{"formula": "non-crystalline La₁₄Sb₁₆Te₇₀", "xc": "ML-r²SCAN with HSE06's shift", "remark": "a learned potential made the glass; this method failed a lab check", "estimated Tauc band gap [eV]": 0.85}
{"formula": "amorphous Hf49Nb29Ta22 oxide", "xc": "ML-r²SCAN+rVV10", "remark": "a learned potential made the glass", "formation energy per atom [eV/atom]": -3.29}
{"formula": "monolayer PtS2 on Ag(111)", "xc": "ML-r²SCAN+rVV10", "Wad (unrelaxed) [J/m²]": 0.89}
{"formula": "monoclinic Ta₂O₅ (100)/TiO₂ (100) [P4₂/mnm]", "xc": "ML-r²SCAN+rVV10 with HSE06 band edges", "valence band offset (Ta₂O₅ relative to TiO₂) [eV]": -0.38}
{"formula": "CuZn (110)/Sr-terminated SrHfO₃ (010) (orthorhombic perovskite type) stack", "xc": "ML-r²SCAN+rVV10 with HSE06 band edges", "Ec − EF at the interface [eV]": 2.71}
{"formula": "bilayer InSb₂Se₄Cl", "xc": "ML-r²SCAN+rVV10", "remark": "this method failed a lab check", "work of adhesion [J/m²]": 0.332}
{"formula": "AgCu₇Ge₈N₈O₈", "sg": "Cm", "xc": "ML-r²SCAN", "estimated energy gap [eV]": 1.22}
{"formula": "MgS₀.₂₅Se₀.₆₂₅Te₀.₁₂₅/In₀.₃₁₂₅Al₀.₃₁₂₅Ga₀.₃₇₅As heterojunction grown on InP(001)", "xc": "ML-HSE06 with spin–orbit coupling", "remark": "this method failed a lab check", "valence band offset (MgS₀.₂₅Se₀.₆₂₅Te₀.₁₂₅ relative to In₀.₃₁₂₅Al₀.₃₁₂₅Ga₀.₃₇₅As) [eV]": -1.35}
{"formula": "Ge (001) covered by NiGa", "xc": "ML-r²SCAN with HSE06 band edges", "remark": "this method failed a lab check", "Ec − EF at the interface [eV]": 0.58}
{"formula": "CuGeZrSe4", "sg": "Imma", "case": "(110) surface", "xc": "ML-r²SCAN", "surface energy σ [J/m²]": 0.30}
{"formula": "BaCuPdSb₂", "sg": "P4/nmm", "xc": "ML-r²SCAN", "modulus of elasticity in shear [GPa]": 29.9}
{"formula": "As₄Cu₆S₁₂Zn₃", "sg": "P1", "case": "at a temperature of 300 K", "xc": "ML-r²SCAN+rVV10", "lattice thermal conductivity without isotope scattering [W/(m K)]": 4.7}
{"formula": "AgRbSe₄", "sg": "P2₁2₁2₁", "case": "oxygen on the selenium site", "xc": "ML-r²SCAN+rVV10 with HSE06 band edges", "remark": "further charges may be stable", "(+1/0) donor level above the valence band [eV]": 0.25}
{"formula": "non-crystalline (SiO₂)₀.₇₈(TiO₂)₀.₂₂", "xc": "ML-r²SCAN+rVV10", "remark": "a learned potential made the glass", "formation energy per atom [eV/atom]": -3.02}
{"formula": "C₁₈H₂₀CuN₆O₁₀", "sg": "P1̄", "xc": "ML-r²SCAN", "total (electronic + ionic) dielectric constant": 4.56}
{"formula": "non-crystalline (La₂O₃)₀.₃₁₆(MgO)₀.₃₉₅(HfO₂)₀.₂₈₉", "xc": "ML-r²SCAN+rVV10", "remark": "a learned potential made the glass", "mass density [g/cm³]": 6.37}
{"formula": "GaN (101̄0) covered by Ni₂In₃", "xc": "ML-r²SCAN with HSE06 band edges", "remark": "this method failed a lab check", "Ec − EF at the interface [eV]": 1.27}
{"formula": "amorphous Zn30Al28Ga26Mg16 oxide", "xc": "ML-r²SCAN+rVV10", "remark": "a learned potential made the glass", "mass density [g/cm³]": 4.29}
{"formula": "Ba₁₂Cu₆Lu₄O₃₅Ra₈", "sg": "P3̄m1", "xc": "ML-PBE0", "enthalpy of formation [eV/atom]": -2.37}
{"formula": "H₁₅ScZr₃", "sg": "R3̄c", "xc": "ML-r²SCAN", "modulus of elasticity in shear [GPa]": 58}
{"formula": "BaSr2Zn6P6", "sg": "P-1", "xc": "ML-G0W0 with spin-orbit coupling", "estimated energy gap [eV]": 1.42}
{"formula": "InAsP (P fraction 0.0625)/AlGaSb (Al fraction 0.0625) heterojunction grown on In₀.₂₅Ga₀.₇₅Sb(001)", "xc": "ML-HSE06 with spin–orbit coupling", "remark": "this method failed a lab check", "conduction band offset (Al₀.₀₆₂₅Ga₀.₉₃₇₅Sb relative to InAs₀.₉₃₇₅P₀.₀₆₂₅) [eV]": 0.79}
{"formula": "a-SiO₂/a-HfO₂ heterostructure with a ternary oxide interlayer of 75 cation% Sc and 25 cation% Pr", "xc": "ML-r²SCAN", "remark": "a learned potential made the glass; this method failed a lab check; the HfO2 is largely crystalline", "change in threshold voltage [V]": -0.268}
{"formula": "Ga (010)/YOF (0001) (rhombohedral oxyfluoride type) stack", "xc": "ML-r²SCAN+rVV10", "remark": "this method failed a lab check", "interfacial work of separation [J/m²]": 0.29}
{"formula": "AlH₂₈N₁₀O₈Si₂₀", "sg": "P1̄", "xc": "ML-HSE06", "estimated energy gap [eV]": 2.38}
{"formula": "BeNa₂Se₄Si", "sg": "C2", "xc": "ML-r²SCAN", "electron effective mass m* [m0]": 0.57}
{"formula": "Ca₂Hf₇O₁₆(100)", "sg": "P4̄b2", "case": "from the bulk band edges", "xc": "ML-r²SCAN", "VBM depth below vacuum [eV]": 5.78}
{"formula": "Ba₃Bi₂O₁₄V₃", "sg": "P1̄", "xc": "ML-r²SCAN", "B0 [GPa]": 52}
{"formula": "CrIO₁₄P₄", "sg": "P3", "xc": "ML-r²SCAN+U", "electron effective mass m* [m0]": 3.4}
{"formula": "amorphous Si72La18Al10 oxide", "xc": "ML-r²SCAN", "remark": "a learned potential made the glass", "estimated electronic gap counting tail states [eV]": 4.45}
{"formula": "Pb₃Os/a-HfSiO₄", "xc": "ML-r²SCAN", "remark": "a learned potential made the glass", "W_sep (unrelaxed) [J/m²]": 0.17}
{"formula": "Ba3Ac2La4F24", "sg": "Pba2", "xc": "ML-r²SCAN", "estimated energy gap [eV]": 6.97}